Approximate values from a learned model for possibly hypothetical materials:

Calculations on a Ta-for-Zr substitution (TaZr) in GeNiO5Zr [P-1, no. 2] with ML-r2SCAN with HSE06 band edges (remark: further charges may be stable) yield a (+1/0) defect level above the top of the valence band of 3.8 eV.
Calculations on an Al3Sc(111)/B-terminated rhenium diboride-type ReB2(0001) stack with ML-r2SCAN+rVV10 (remark: this method failed a lab check) yield an ideal work of separation of 2.6 J m⁻².
Calculations on N4Te3Y4 [C2/m, no. 12] with ML-HSE06 yield an optical dielectric constant of 8.
Calculations on AsB2Sb(101) [P-4m2, no. 115] (from the bulk band edges) with ML-r2SCAN yield an ionisation energy of 4.7 eV.
Calculations on BFe15Pd44(120) [P4/m, no. 83] with ML-r2SCAN yield a WF of 4.7 eV.
With ML-HSE06, we obtain for B2 ClRb an optical dielectric constant of 2.6.
With ML-r2SCAN with HSE06's shift, we obtain for melt-quenched amorphous (ZrO2)0.639(Ta2O5)0.224(Nb2O5)0.136 (remark: a learned potential made the glass; this method failed a lab check) an estimated optical gap E_opt from Tauc extrapolation of 4.5 eV.
With ML-r2SCAN+rVV10, we obtain for Cmcm SnSe(010) on P21212 As2SO6(001) (remark: this method failed a lab check) an ideal work of separation of 0.3 J m⁻².
Calculations on Lu2NiO5Sr [Immm, no. 71] with ML-HSE06 yield an estimated band gap of 3.6 eV.
Calculations on Sr4Ta2O9 [P-3c1] with ML-r2SCAN yield a hole effective mass of 9 m_e.
Calculations on a KMgF3(100) (Pm-3m)/AgAlTe2(103) (I-42d) stack with ML-r2SCAN+rVV10 (remark: this method failed a lab check) yield an ideal work of separation of 0.4 J m⁻².
Calculations on an a-B2Ti2O7/GaSb gate stack with ML-r2SCAN with hybrid band edges (remark: a learned potential made the glass; this method failed a lab check) yield a conduction-band offset ΔEc (B2Ti2O7 relative to GaSb) of 1.3 eV.
With ML-r2SCAN, we obtain for S and Cu on each other's sites in Tb2Cu(SO4)2(OH)4 [P21/c] (charge: 0) a formation energy of a close antisite pair of 4.5 eV.
With ML-r2SCAN+rVV10 with HSE06 band edges, we obtain for a Ti2GaN(0001) (P63/mmc) contact to AgGaS2(110) (I-42d) (remark: this method failed a lab check) a Schottky barrier height for electrons of 0.3 eV.
Calculations on FeO5SrTa [Pbam, no. 55] with ML-r2SCAN (remark: without LO-TO splitting) yield a maximum zone-center phonon frequency (no LO-TO splitting) of 854 1/cm.
With ML-r2SCAN+rVV10, we obtain for amorphous C76B24 at 2.006 g/cm³ (remark: a learned potential made the glass) a formation energy of 0.5 eV per atom.